Estimates, from a fitted model

# ML-estimated characteristic Debye temperature [kelvin]; ML-estimated bulk modulus [GPa]
Cmc2$_1$ Ca$_2$MnP$_2$, 369 55
Ga$_2$Ag$_2$Hg$_4$H$_2$S$_9$, 187 39.4
LaPd$_3$Si$_2$, 296 130
LaSn2Rh3, 321 135
Mg2Ge0.95Si0.05Se4, 265 47.1
Fe$_{2.25}$Mn$_{0.75}$Sb$_{0.6}$Sn$_{0.4}$, 312 95
Sr2FeCuSeO3, 339 92
Fe0.65Co0.35As2, 470 136
RuH3, 545 128
Co4PrSn6, 310 105
HoGa$_2$Ni, 322 101
TlBr3, 104 12.7
Sr2Zn0.04Cu0.96S3, 297 57
P4/nmm HoCoP2, 421 128
DyFe2.12Al0.88, 331 99
Ta$_6$MnSn$_6$, 292 143
P2$_1$3 MnSbZn, 237 50
Er$_2$Zr$_2$O$_7$, 515 171
Si$_{2.99}$Ge$_{0.01}$Se, 331 39.0
SZn$_{16}$, 313 76
Pm$_3$LuCu$_2$Sn, 214 62
GaNbTa, 323 185
GdSi$_2$Pd, 345 118
Cmcm NiAlW, 412 217